Task: estimate the ML-r²SCAN result for Bi4I10WTcO36 (P-1).
Answer: estimated band gap 1.7 eV

Q: What does ML-r²SCAN give for Nb3Mn4Al (Fm-3m)?
A: The estimated band gap is 0.0 eV.

Task: estimate the ML-r²SCAN result for ordered Ho6Te2.5Se2.5Pt (P-3m1) (remark: 4f levels left out).
Answer: estimated band gap 0.0 eV

Q: What does ML-r²SCAN+rVV10 give for AuBr3F20 (Pnnm)?
A: The estimated band gap is 2.3 eV.

Q: What does ML-r²SCAN give for Ti3Au3C2 (P63/mmc)?
A: The estimated band gap is 0.0 eV.

Task: estimate the ML-r²SCAN result for Co3 Cu3 Ge7 Nd1 Ni4 (P3m1) (remark: 4f levels left out).
Answer: estimated band gap 0.0 eV

Task: estimate the ML-r²SCAN+U result for Cd1 F28 Mn3 Rb4 Zr4 (P-1).
Answer: estimated band gap 4.1 eV

Q: What does ML-r²SCAN give for Cs2 H6 Pt1 (Fm-3m)?
A: The estimated band gap is 4.3 eV.

Task: estimate the ML-r²SCAN result for B2 Hf2 O10 Sc1 Y1 (Cmme).
Answer: estimated band gap 4.8 eV

Q: What does ML-r²SCAN give for Au3 Y5 (Amm2)?
A: The estimated band gap is 0.0 eV.

Task: estimate the ML-r²SCAN result for Cr1 Mo1 O6 Y1 (P-31c).
Answer: estimated band gap 1.4 eV

Q: What does ML-r²SCAN give for Ir3 Na1 Pd3 (R-3)?
A: The estimated band gap is 0.0 eV.

Task: estimate the ML-PBEsol result for Co8 Ga3 (P4/mmm).
Answer: estimated band gap 0.0 eV

Task: estimate the ML-r²SCAN result for Sc2W3N6 (P63/mcm).
Answer: estimated band gap 0.1 eV

Q: What does ML-r²SCAN give for Al1 B8 Si2 Zr1 (P2/m)?
A: The estimated band gap is 0.0 eV.

Q: What does ML-r²SCAN+rVV10 give for Ba3 H2 O6 Si2 (P-3m1)?
A: The estimated band gap is 4.9 eV.

Q: What does ML-r²SCAN+rVV10 give for ordered GeSe0.25Te0.75 (P-1)?
A: The estimated band gap is 0.5 eV.

Task: estimate the ML-r²SCAN+rVV10 result for Cu1 Nb2 Sb3 (P-4m2).
Answer: estimated band gap 0.0 eV

Task: estimate the ML-SCAN result for Cs2 Rb2 Se2 Sn1 Te2 (P1).
Answer: estimated band gap 2.1 eV

Q: What does ML-r²SCAN give for As6 C6 Hf1 Ta7 W4 (Cmmm)?
A: The estimated band gap is 0.0 eV.

Q: What does ML-r²SCAN give for Ge1 Ni6 Y12 (Im-3)?
A: The estimated band gap is 0.0 eV.

Q: What does ML-r²SCAN give for Au2 Ca2 Ti1 (P4/mbm)?
A: The estimated band gap is 0.0 eV.

Task: estimate the ML-r²SCAN result for Pd8 Sb2 Sc1 (Immm).
Answer: estimated band gap 0.0 eV

Q: What does ML-r²SCAN+rVV10 give for Bi1 In1 Na2 Te4 (R-3m)?
A: The estimated band gap is 0.6 eV.